Machine-learning estimates, not calculations

Q: What does estimated HSE06 give for the nearest-neighbour configuration of a single Si atom replacing Hf and an interstitial F atom in ferroelectric orthorhombic HfO2?
A: The binding energy (positive if they attract) (Fermi level at the conduction band's bottom) is 0.35 eV.

Task: estimate the surrogate HSE06 result for a complex of a Ga_O substitution and Li substituting for Zn in zincite (ZnO).
Answer: association energy for Ga_O(+1) + Li_Zn(-1) → Ga_O–Li_Zn(0) 1.12 eV

Task: estimate the ML-HSE06 result for the Si-on-Al substitution directly beside Cr at an interstitial site in wurtzite AlN in P63mc.
Answer: energy released by the reaction Si_Al(+1) + Cr_i(-1) + e⁻ → Si_Al–Cr_i(-1) 1.57 eV

Task: estimate the estimated HSE06 result for Zn substituting for Ca and an interstitial Co atom side by side in CaF2 in Fm-3m.
Answer: binding energy at E_F = the conduction band's bottom 0.32 eV

Task: estimate the ML-estimated HSE06 result for O occupying one As site as a nearest neighbour of Ti substituting for Ga in zinc-blende GaAs in F-43m.
Answer: neutral-state association energy 0.94 eV

Task: estimate the surrogate HSE06 result for the Be interstitial with substitutional Ga on the Ge site as its nearest neighbour in α-Ge.
Answer: E_B (neutral) 0.89 eV

Q: What does ML-predicted HSE06 give for a complex of one Cl atom in an interstitial position and W occupying one Ga site at nearest-neighbour separation in wurtzite GaN in P63mc?
A: The energy lowering upon pairing, W_Ga(0) + Cl_i(-1) → W_Ga–Cl_i(-1) is 1.06 eV.

Task: estimate the ML-HSE06 result for a complex of Al replacing a Ga atom and a Cl atom at an interstitial site in β-Ga2O3.
Answer: binding energy of the +1 complex 0.17 eV

Task: estimate the ML-HSE06 result for one Si atom in place of a host O atom and Hf occupying one Zr site side by side in monoclinic ZrO2 in P21/c.
Answer: energy lowering upon pairing, Hf_Zr(0) + Si_O(+6) → Hf_Zr–Si_O(+6) 0.18 eV

Task: estimate the surrogate HSE06 result for Zn occupying one Zr site directly beside C at a site normally held by O in Hf0.5Zr0.5O2 in hafnia's polar orthorhombic form, with Hf and Zr in alternate (001) planes.
Answer: binding energy (positive if they attract) (Fermi level at the conduction band's bottom) -0.57 eV

Task: estimate the estimated HSE06 result for the Y_Si-Si_i pair in beta-Si3N4 in P63/m.
Answer: equilibrium binding energy at the conduction band's bottom -0.2 eV

Q: What does ML-HSE give for F at an interstitial site neighboring vanadium at an interstitial site in 3C-silicon carbide?
A: The binding energy (positive if they attract) (F_i(-1) + vanadium_i(+3) → F_i–vanadium_i(+2)) is 2.04 eV.